A fitted model's guesses for possibly hypothetical materials (not first-principles results)

Compound & Method & Remark & Result \\
\hline
La0.5Bi0.5InO3/PbZrO3 on PbZr0.75Sn0.25O3(001) & an ML model of a dielectric-dependent hybrid + SOC & this method failed a lab check & valence band offset of La$_{0.5}$Bi$_{0.5}$InO$_3$ with respect to PbZrO$_3$ -0.21 eV \\
β-(Al$_x$Ga$_{1-x}$)$_2$O$_3$ (x = 0.375)/β-AlGaO$_3$ heterojunction, strained to β-Ga$_2$O$_3$ (010) & an ML model of a dielectric-dependent hybrid + SOC & this method failed a lab check & valence band offset of β-Al$_{0.75}$Ga$_{1.25}$O$_3$ with respect to β-AlGaO$_3$ 0.03 eV \\
β-AlIn$_x$Ga$_{1-x}$O$_3$ (x = 0.25)/β-Al$_{1.25}$In$_{0.25}$Ga$_{0.5}$O$_3$ heterojunction, strained to β-Ga$_2$O$_3$ (010) & an ML model of a dielectric-dependent hybrid + SOC & this method failed a lab check & valence band offset of β-AlIn$_{0.25}$Ga$_{0.75}$O$_3$ with respect to β-Al$_{1.25}$In$_{0.25}$Ga$_{0.5}$O$_3$ 0.06 eV \\
β-(Al$_x$Ga$_{1-x}$)$_2$O$_3$ (x = 0.75)/β-(Al$_x$Ga$_{1-x}$)$_2$O$_3$ (x = 0.375) heterojunction, strained to β-Ga$_2$O$_3$ (001) & an ML model of a dielectric-dependent hybrid + SOC & this method failed a lab check & valence band offset of β-Al$_{1.5}$Ga$_{0.5}$O$_3$ with respect to β-Al$_{0.75}$Ga$_{1.25}$O$_3$ -0.22 eV \\
K$_{0.5}$Ag$_{0.5}$Ta$_{0.75}$Nb$_{0.25}$O$_3$/YAl$_x$Sc$_{1-x}$O$_3$ (x = 0.5) heterojunction, strained to Ba$_{0.5}$Pb$_{0.5}$Sn$_{0.5}$Ti$_{0.5}$O$_3$ (001) & an ML model of a dielectric-dependent hybrid + SOC & this method failed a lab check & valence band offset of K$_{0.5}$Ag$_{0.5}$Ta$_{0.75}$Nb$_{0.25}$O$_3$ with respect to YAl$_{0.5}$Sc$_{0.5}$O$_3$ 0.32 eV \\
β-Ga2O3/β-Al1.5Ga0.5O3 on β-Ga2O3(−201) & an ML model of a dielectric-dependent hybrid + SOC & this method failed a lab check & valence band offset of β-Ga$_2$O$_3$ with respect to β-Al$_{1.5}$Ga$_{0.5}$O$_3$ 0.36 eV \\
PbHf0.25Sn0.75O3/CaZrO3 on SrTiO3(001) & an ML model of a dielectric-dependent hybrid + SOC & this method failed a lab check & valence band offset of PbHf$_{0.25}$Sn$_{0.75}$O$_3$ with respect to CaZrO$_3$ 0.95 eV \\
YScO3/La0.5Y0.5ScO3 on LaAl0.5Sc0.5O3(001) & an ML model of a dielectric-dependent hybrid + SOC & this method failed a lab check & valence band offset of YScO$_3$ with respect to La$_{0.5}$Y$_{0.5}$ScO$_3$ -0.02 eV \\